compound; symmetry; theory; static permittivity
HfSe₈Sr₆; Fm-3m; ML-r²SCAN and r²SCAN+rVV10; 11.1
O₄Ra₂Ti; P4₂/mbc; ML-r²SCAN; 37.4
beta-calcium metaphosphate; -; ML-r²SCAN; 6.23
HgO₃PtSr; C2/m; ML-r²SCAN; 11.8
BaMoON2; Pna21; ML-r²SCANh; 24.9
Y2ScAlS6; R3; ML-r²SCAN and r²SCAN+rVV10; 17.1
O₂₉Sc₆Si₁₀; C2; ML-r²SCAN; 8.9
YBi2SbO6; P2/c; ML-r²SCAN+U and HSE06; 25.7
SnGe2F6; C2/c; ML-r²SCAN and r²SCAN+rVV10; 15.1
Bi2Te3; P63mc; ML-r²SCANh; 56.8
BrF₂Fr; Pnma; ML-r²SCAN and r²SCAN+rVV10; 6.52
BiCl₆Cu₂Tl; R-3; ML-r²SCAN and r²SCAN+rVV10; 12.2